A fitted model's guesses for materials that may not exist

[ML-G0W0 with spin-orbit coupling] AlVO4 (aluminum vanadate) (space group I41/amd): predicted band gap = 4.80 eV
[ML-DFT-HSE06] SrZnSb (space group Pnma): predicted band gap = 0.00 eV
[ML-DFT-HSE06] KLiBeH4 (space group Pnma): predicted band gap = 5.79 eV
[ML-DFT-HSE06] ScSbS3 (space group I4/mmm): predicted band gap = 0.77 eV
[ML-G0W0 with spin-orbit coupling] Sr6V4In2Pt3O21 (space group Immm): predicted band gap = 1.45 eV
[ML-DD-r2SCANH with spin-orbit coupling] SrSbPbBrO3 (space group Cmcm): predicted band gap = 3.95 eV
[ML-DFT-HSE06] Tl2MoIClF4 (space group I4/mmm): predicted band gap = 1.61 eV
[ML-DFT-HSE06] Co2OF3 (space group Pnma): predicted band gap = 2.78 eV
[an ML model of an optimally tuned hybrid] Nd3AsGeSe7 (space group P63) (remark: 4f levels left out): predicted band gap = 1.92 eV
[ML-DFT-HSE06] C21H15ClO (space group Cc): predicted band gap = 3.27 eV
[ML-DFT-HSE06] Y9Al3N2 (space group P-3m1): predicted band gap = 0.00 eV
[ML-GW (G0W0 from r2SCAN)] SrCN2 (strontium cyanamide) (space group R-3m): predicted band gap = 5.58 eV
[ML-DFT-HSE06] BaMnS3 (space group C2/c): predicted band gap = 0.89 eV
[ML-HSE06+D3] ordered CdTe0.8Se0.2 (space group R3m): predicted band gap = 1.27 eV
[ML-DFT-HSE06] Pd7SnTe2 (space group I4/mmm): predicted band gap = 0.00 eV
[ML-DFT-HSE06] CdFe(CO3)2 (space group P-1): predicted band gap = 3.51 eV